These calculated values have been blurred a little, so none is exact.

System: C on As's site next to a vacancy of As in zinc-blende AlAs (F-43m); functional: approximate r2SCAN; ε(0/-2) − Ev: 1.3 eV.
Question: For the Hf_Si-O_N associate in β-Si3N4 (remark: the host may rearrange around O_N(0)), what is the pair binding energy (neutral defects, isolated defects minus complex) in approximate HSE06? Answer: about 1.1 eV.
The approximate r2SCAN+rVV10 with HSE06 band edges VBO (film − the substrate) for the orthorhombic Sb2S3 (100)/orthorhombic ZnGeN2 (010) heterojunction is about 0.76 eV.
Within approximate HSE06, the metastable Ec − ε(0/-1) for the v_S-H_i associate in cubic ZnS comes to about 1.3 eV.
Checked the approximate r2SCAN segregation energy from bulk Si for Sb incorporated on Ge or Si sites at the boundary between the Si0.5Ge0.5 layer and the underlying Si(111) (1.95×10¹⁴ per cm²) (remark: the alloy is an ordered stand-in) and got 0.04 eV.
For the strongest segregation energy for O in Cu at 600 K, the approximate r2SCAN value is about -1.5 eV.
As for the InAlAs (56.25% In)–InAsP (93.75% P) heterointerface (substrate: InP(001)), the CBO (second layer − the first layer) with approximate HSE06 + spin-orbit coupling comes out at about -0.3 eV.
System: amorphous Y1O1.09N0.27 on Si (remark: a learned potential made the glass; this method failed its lab check); functional: approximate r2SCAN with hybrid band edges; VBO (semiconductor − the insulator): about 1.0 eV.
The pair binding energy (neutral defects, isolated defects minus complex) obtained with approximate HSE06 for the N_Si-S_Si associate in diamond cubic Si is 2.43 eV.
The value we adopt for the approximate HSE06 + spin-orbit coupling CBO (second layer − the first layer) of the SiGe (3.125% Ge)–SiGe (21.875% Ge) heterointerface (substrate: Si(110)) is -0.2 eV.
